However they are worded, all statements below give machine-learned estimates of the named method's results, not calculations or measurements. Some random noise has been added.

In the ML-estimated DFT-HSE06 description of a substitutional Te atom next to a substitutional Hf atom in diamond-cubic Ge (Fd-3m), the binding energy E_b for neutral pair from neutral constituents (energy released on pairing) is about 1.4 eV.
For one bismuth atom in place of a host Si atom located at the Si(100)/LaPd<sub>3</sub> boundary (remark: an idealized interface), the ML-estimated DFT-r2SCAN segregation energy (negative when the best interface site is more stable than a site inside the semiconductor) is about -1.2 eV.
The ML-estimated DFT-r2SCAN prediction for the segregation energy of an interstitial tungsten atom at the junction of RhGe and Ge(100) (remark: an idealized interface) is -2.9 eV.
Entry for Ni in an interstitial position complexed with a substitutional Zn impurity in diamond cubic elemental silicon: ML-estimated DFT-HSE06 E$_{b}$ (neutral defects, energy cost of separating the pair) = about 1.7 eV.
The value we adopt for the ML-estimated DFT-HSE06 pairing energy (neutral defects, > 0 is attractive) of the C interstitial neighboring Co substituting for Si in zinc-blende SiGe (alloy in an ordered configuration) is about 1.64 eV.
The value we adopt for the ML-estimated DFT-HSE06 stepwise interstitial binding energy of the iron interstitial held at a vacancy whose nearest neighbours include two S in Ge (remark: all defects neutral) is 3.06 eV.
Within ML-estimated DFT-r2SCAN, the bulk-to-interface transfer energy (dopant energy at the best interface site minus that in the semiconductor) for aluminum on a host lattice site at the boundary between SiGe(110) and a film of Al (fcc) (remark: an idealized interface) comes to about -0.5 eV.
ML-estimated DFT-HSE06 puts the binding energy (positive if they attract) (between neutral defects) for the (As_{O}–In_{Zr}) defect complex in monoclinic zirconium(IV) oxide at 1.5 eV.
The ML-estimated DFT-r2SCAN result for the segregation energy (final minus initial energy as the dopant leaves the semiconductor interior for the best interface site) of arsenic substituting for Ge at the interface of Ge(111) with an overlayer of Yb (fcc) (remark: an idealized interface) is -0.9 eV.
Estimated complex binding energy for neutral pair from neutral constituents (isolated defects minus complex) for substitutional As complexed with substitutional vanadium in diamond cubic elemental silicon (ML-estimated DFT-HSE06): 1.1 eV.
What does ML-estimated DFT-r2SCAN give for the separation energy per unit area (after relaxation, impurity kept on the side that minimizes the energy) of Pt(001)/Hf-terminated SrHfO<sub>3</sub>(010) with 3.0 chromium atoms per square nanometre between film and substrate (remark: not checked against measurements)? 1.8 J/m2.
